TiAs2O7 [C2/c], Nb on Ti's site
functional: ML-r2SCAN with HSE06 band edges
remark: further charges may be stable
transition level above valence band (+1/0): 3.84 eV

ordered Al<sub>0.5</sub>In<sub>1.5</sub>SeS<sub>2</sub> [Pmn2<sub>1</sub>, No. 31], missing Se atom
functional: ML-DD-RSH-CAM
remark: further charges may be stable
transition level above valence band (+1/0): 1.58 eV

PbNb<sub>2</sub>O<sub>6</sub> (lead metaniobate) [Pnma, No. 62], missing O atom
functional: ML-r2SCAN with HSE06 band edges
remark: further charges may be stable
transition level above valence band (+1/0): 3.17 eV

Bi2CuPtO6 [Cmce], Pt on Bi's site
functional: ML-DFT-HSE06
remark: further charges may be stable
transition level above valence band (+1/0): 0.61 eV

Li4P2S6 [P-3m1], S vacancy
functional: ML-DD-RSH-CAM
remark: further charges may be stable
transition level above valence band (+1/0): 0.96 eV

orthorhombic copper zinc silicon sulfide, Ir-on-Si substitution
functional: ML-r2SCAN with HSE06 band edges
remark: further charges may be stable
transition level above valence band (+1/0): 0.67 eV

CuGaS<sub>3</sub>Sn [P4bm, No. 100], Tm-on-Sn substitution
functional: ML-r2SCAN with HSE06 band edges
remark: further charges may be stable; 4f levels left out
transition level above valence band (+1/0): 1.76 eV

enargite-type copper thiophosphate, As-on-S substitution
functional: ML-r2SCAN+rVV10 with HSE06 band edges
remark: further charges may be stable
transition level above valence band (+1/0): 0.03 eV